Formula, Functional, Remark, Work of separation W_sep [J m⁻²]
Sc(0001) in contact with Mo2B(101), ML-r2SCAN+rVV10, this method failed a lab check, 4.21